Estimated by a model fitted to DFT

crystal & theory & remark & interfacial work of separation [J/m2] \\
\hline
A15 Cr3Si(110) on tetragonal Ta2Ni(211) & ML-estimated r2SCAN+rVV10 & - & 5.42 \\
Fm-3m HoS(100) on Fd-3m Fe3O4(100) & ML-estimated r2SCAN+rVV10 & - & 2.15 \\
CuZn(110) on LaPO4(001) (monazite structure) & ML-estimated r2SCAN+rVV10 & this method failed a lab check: a work of adhesion's change between two substrates & 0.63 \\
NaCl-type HoAs(100) on cubic HfB12(100) & ML-estimated r2SCAN+rVV10 & - & 1.97 \\
cubic CoAl(110) on trigonal AgScSe2(10-12) & ML-estimated r2SCAN+rVV10 & this method failed a lab check: work of separation & 1.47 \\
tetragonal TiAl3(001) on cubic CsPbCl3(100) & ML-estimated r2SCAN+rVV10 & this method failed a lab check: work of separation & 1.23 \\
face-centered cubic Pd(110) on tetragonal Hf5Te4(110) & ML-estimated r2SCAN+rVV10 & - & 3.02 \\
Pb(111)–RuB2(210) interface & ML-estimated r2SCAN+rVV10 & this method has passed no lab check, and failed one on pairs that react & 1.59 \\
face-centered cubic Ag(100) on hexagonal MnBi(10-10) & ML-estimated r2SCAN+rVV10 & - & 1.29 \\
cubic LaRh2(110) on tetragonal Hf5Te4(110) & ML-estimated r2SCAN+rVV10 & - & 2.53 \\
CaCu5-type ThIr5(11-21) on hexagonal Na3Sb(0001) & ML-estimated r2SCAN+rVV10 & this method failed a lab check: work of separation & 1.68 \\
α-Tl(10-10) on tetragonal YB4(001) & ML-estimated r2SCAN+rVV10 & - & 1.5 \\